Machine-learning estimates, not calculations

formula; system; theory; remark; result
bcc elemental tantalum; vacancy-assisted diffusion of substitutional I on Ta sites; surrogate r²SCAN; -; migration barrier 1.22 eV
2H-aluminium nitride; Mn dopant on an Al site next to a Mg dopant on an Al site; ML-estimated HSE06; shallow levels aren't counted; Ec − ε(1+/0) 4.46 eV